# Machine-learning estimates for real and hypothetical materials

[ML-r2SCAN with hybrid band edges] amorphous ZrxHf1−xO2 (x = 0.6)/ML WSe2 (remark: a learned potential made the glass; this method failed a lab check): conduction band offset (CBO, the insulator relative to the semiconductor) = 1.21 eV
[ML-r2SCAN with hybrid band edges] amorphous B0.9Ta0.1O1.6/4H-SiC (remark: a learned potential made the glass; this method failed a lab check): conduction band offset (CBO, the insulator relative to the semiconductor) = 2.32 eV
[ML-r2SCAN with hybrid band edges] amorphous Ca0.8Ge0.2O1.2/GaSb (remark: a learned potential made the glass; this method failed a lab check): conduction band offset (CBO, the insulator relative to the semiconductor) = 1.69 eV
[ML-r2SCAN with hybrid band edges] amorphous Sr0.9Zr0.1O1.1/GaN (remark: a learned potential made the glass; this method failed a lab check): conduction band offset (CBO, the insulator relative to the semiconductor) = 1.19 eV
[ML-r2SCAN with hybrid band edges] amorphous Hf2Y2O7/4H-SiC (remark: a learned potential made the glass; this method failed a lab check): conduction band offset (CBO, the insulator relative to the semiconductor) = 0.49 eV
[ML-r2SCAN with hybrid band edges] amorphous Ge0.5Nb0.5O1.93N0.21/ML WSe2 (remark: a learned potential made the glass; this method failed a lab check): conduction band offset (CBO, the insulator relative to the semiconductor) = -0.15 eV
[ML-r2SCAN with hybrid band edges] amorphous Zr0.5Zn0.5O1.09N0.27/GaN (remark: a learned potential made the glass; this method failed a lab check): conduction band offset (CBO, the insulator relative to the semiconductor) = 0.73 eV
[ML-r2SCAN with hybrid band edges] amorphous Mg0.6Zr0.4O1.4/4H-SiC (remark: a learned potential made the glass; this method failed a lab check): conduction band offset (CBO, the insulator relative to the semiconductor) = 0.46 eV
[ML-r2SCAN with hybrid band edges] amorphous Si0.7Pr0.3N1.23/GaN (remark: a learned potential made the glass; this method failed a lab check; 4f levels left out): conduction band offset (CBO, the insulator relative to the semiconductor) = 1.27 eV
[ML-r2SCAN with hybrid band edges] amorphous Ga0.9Zn0.1O1.45/GaN (remark: a learned potential made the glass; this method failed a lab check): conduction band offset (CBO, the insulator relative to the semiconductor) = 0.30 eV
[ML-r2SCAN with hybrid band edges] amorphous ZrTe2/SiGe3 (remark: a learned potential made the glass; this method failed a lab check): conduction band offset (CBO, the insulator relative to the semiconductor) = 1.21 eV
[ML-r2SCAN with hybrid band edges] amorphous Al0.6Y0.4O1.5/Si3Ge (remark: a learned potential made the glass; this method failed a lab check): conduction band offset (CBO, the insulator relative to the semiconductor) = 2.00 eV
[ML-r2SCAN with hybrid band edges] amorphous Al0.6Zr0.4O1.46N0.16/4H-SiC (remark: a learned potential made the glass; this method failed a lab check): conduction band offset (CBO, the insulator relative to the semiconductor) = 0.64 eV
[ML-r2SCAN with hybrid band edges] amorphous Sm0.6Pr0.4O1.5 on GaN (remark: a learned potential made the glass; this method failed a lab check; 4f levels left out): conduction band offset (CBO, the insulator relative to the semiconductor) = 1.31 eV
[ML-r2SCAN with hybrid band edges] amorphous Ba0.5Zr0.5O1.29N0.14/InAlAs2 (remark: a learned potential made the glass; this method failed a lab check): conduction band offset (CBO, the insulator relative to the semiconductor) = 1.56 eV
[ML-r2SCAN with hybrid band edges] amorphous HfMgO3 on monolayer WS2 (remark: a learned potential made the glass; this method failed a lab check): conduction band offset (CBO, the insulator relative to the semiconductor) = 2.60 eV
[ML-r2SCAN with hybrid band edges] amorphous N0.6Hf0.4O2.3/Ge (remark: a learned potential made the glass; this method failed a lab check): conduction band offset (CBO, the insulator relative to the semiconductor) = 2.35 eV
[ML-r2SCAN with hybrid band edges] amorphous Zr0.7Y0.3O1.31N0.56/4H-SiC (remark: a learned potential made the glass; this method failed a lab check): conduction band offset (CBO, the insulator relative to the semiconductor) = -0.23 eV
[ML-r2SCAN with hybrid band edges] amorphous SiO2/InGaP2 (remark: a learned potential made the glass; this method failed a lab check): conduction band offset (CBO, the insulator relative to the semiconductor) = 3.87 eV
[ML-r2SCAN with hybrid band edges] amorphous Si0.7Lu0.3O1.85/GaN (remark: a learned potential made the glass; this method failed a lab check): conduction band offset (CBO, the insulator relative to the semiconductor) = 3.28 eV
[ML-r2SCAN with hybrid band edges] amorphous Zn0.7Ti0.3O0.79N0.34 on GaN (remark: a learned potential made the glass; this method failed a lab check): conduction band offset (CBO, the insulator relative to the semiconductor) = 0.27 eV
[ML-r2SCAN with hybrid band edges] amorphous Al0.7Sc0.3O1.5/GaAs (remark: a learned potential made the glass; this method failed a lab check): conduction band offset (CBO, the insulator relative to the semiconductor) = 2.33 eV
[ML-r2SCAN with hybrid band edges] amorphous GexTi1−xO2 (x = 0.9)/GaN (remark: a learned potential made the glass; this method failed a lab check): conduction band offset (CBO, the insulator relative to the semiconductor) = 1.12 eV
[ML-r2SCAN with hybrid band edges] amorphous SmLaO3 on 4H-SiC (remark: a learned potential made the glass; this method failed a lab check; 4f levels left out): conduction band offset (CBO, the insulator relative to the semiconductor) = -0.14 eV
[ML-r2SCAN with hybrid band edges] amorphous CaO on 4H-SiC (remark: a learned potential made the glass; this method failed a lab check): conduction band offset (CBO, the insulator relative to the semiconductor) = -0.60 eV
[ML-r2SCAN with hybrid band edges] amorphous Ta2O5 on InGaP2 (remark: a learned potential made the glass; this method failed a lab check): conduction band offset (CBO, the insulator relative to the semiconductor) = 1.17 eV
[ML-r2SCAN with hybrid band edges] amorphous Mg0.9Hf0.1O1.1/4H-SiC (remark: a learned potential made the glass; this method failed a lab check): conduction band offset (CBO, the insulator relative to the semiconductor) = -0.03 eV
[ML-r2SCAN with hybrid band edges] amorphous Al0.5Ge0.5O1.07N0.46/GaN (remark: a learned potential made the glass; this method failed a lab check): conduction band offset (CBO, the insulator relative to the semiconductor) = 1.38 eV
[ML-r2SCAN with hybrid band edges] amorphous Nb0.7Ge0.3O2.35/GaN (remark: a learned potential made the glass; this method failed a lab check): conduction band offset (CBO, the insulator relative to the semiconductor) = 1.00 eV
[ML-r2SCAN with hybrid band edges] amorphous Sc0.9Al0.1O1.5/SiGe (remark: a learned potential made the glass; this method failed a lab check): conduction band offset (CBO, the insulator relative to the semiconductor) = 2.10 eV
[ML-r2SCAN with hybrid band edges] amorphous Er2Si2O7/In2AsP (remark: a learned potential made the glass; this method failed a lab check; 4f levels left out): conduction band offset (CBO, the insulator relative to the semiconductor) = 3.72 eV
[ML-r2SCAN with hybrid band edges] amorphous La1O1.29N0.14 on monolayer WSe2 (remark: a learned potential made the glass; this method failed a lab check): conduction band offset (CBO, the insulator relative to the semiconductor) = 2.63 eV